* Ca2 O25 Sr8 V6 [P3]: ML-DFT (r2SCAN) ΔHf -3.09 eV atom⁻¹
* Co1 H14 O7 Re14 [C2/c]: ML-r2SCAN+rVV10 hole effective mass mh* 3.8 mₑ
* amorphous Co29As4Te67: ML-DFT (r2SCAN) (remark: a learned potential made the glass) ε(0) 25.0
* Zn3Cu3Ag2F14 [P21]: ML-r2SCAN+U hole effective mass mh* 16.6 mₑ
* CsC3N3Se3 [C2/c], Cs vacancy: ML-hybrid DFT (HSE06) (remark: further charges may be stable) E(0/1-) - E_VBM 0.43 eV
* scheelite-type CaZnF₄(112) on top of cubic RbBr(100): ML-r2SCAN+rVV10 with HSE06 band edges valence band lineup (CaZnF₄ measured from RbBr) -2.74 eV
* K2PdCl2F4 [I4/mmm]: ML-DFT (r2SCAN) ΔHf -2.01 eV atom⁻¹
* Y2Co2Ga [Immm]: ML-DFT (r2SCAN) ΔHf -0.31 eV atom⁻¹
* glassy Y₀.₅₈B₀.₄₂Ox: ML-r2SCAN+rVV10 (remark: a learned potential made the glass) Young's modulus (Y) 97 GPa
* Cs1 Ge2 La5 Te4 [P-3m1]: ML-hybrid DFT (HSE06) estimated E_gap 0.07 eV
* KGe3Pb2I5Br6 [P-1]: ML-r2SCAN+rVV10 conduction-band effective mass 0.46 mₑ
* Bi2 Cr1 Hf3 Zr3 [I-4m2]: ML-DFT (r2SCAN) shear modulus 46.4 GPa